Estimates for ideal, clean interfaces

crystal	functional	remark	W_sep [J/m²]
Fm-3m YH2(111) on I4/mmm WSi2(001)	ML-r²SCAN+rVV10	-	2.57
Cu3Au(110)/InAs(110) interface	ML-r²SCAN+rVV10	this method failed a lab check: work of separation	1.5
Mo3Ge(100)/K2PdCl6(100) interface	ML-r²SCAN+rVV10	this method failed a lab check: work of separation	2.17
Ti2N(210)/monoclinic Al2O3(100) interface	ML-r²SCAN+rVV10	this method failed a lab check: work of separation	1.67
NiSb(0001)/Ga2AsP(100) [zincblende (110)] interface	ML-r²SCAN+rVV10	this method failed a lab check: work of separation	2.02
P6/mmm NbAu2(10-11) on Fm-3m Na2Se(110)	ML-r²SCAN+rVV10	this method failed a lab check: work of separation	1.19
Ru(0001)/YRh2(111) interface	ML-r²SCAN+rVV10	-	3.89
A15 W(100)/PtS(101) interface	ML-r²SCAN+rVV10	this method failed a lab check: work of separation	3.54
Fm-3m DyH2(111) on Fm-3m Rh(111)	ML-r²SCAN+rVV10	-	3.33
Pm-3n Mo3Ga(100) on Fm-3m Al(111)	ML-r²SCAN+rVV10	-	4.15
PtTe2(0001)/RbBr(100) interface	ML-r²SCAN+rVV10	this method failed a lab check: work of separation	0.23
CuSe2(010)/triclinic HfZrO4(001) [baddeleyite (001)] interface	ML-r²SCAN+rVV10	this method failed a lab check: work of separation	0.49